bcc Rh, V(Rh) migration, path: the easiest / ML-r2SCAN on a learned potential's paths / migration barrier 1.8 eV
Sr5Zn4Cu in P4/mmm / ML-r²SCAN / plasma frequency 4.7 eV